Surrogate-model predictions:

MgS0.1875Se0.8125/AlAs0.25P0.75 heterostructure (substrate: InP(001)) / ML-HSE06 + spin-orbit coupling (remark: this method failed a lab check) / valence band step from the second layer to the first layer: -1.40 eV